Rough figures, taken from calculations and perturbed at random

monoclinic HfO2 in P21/c, W on Hf's site next to Y on Hf's site | approximate HSE06 | charge-state transition level (1-/2-) referenced to the VBM: 5.01 eV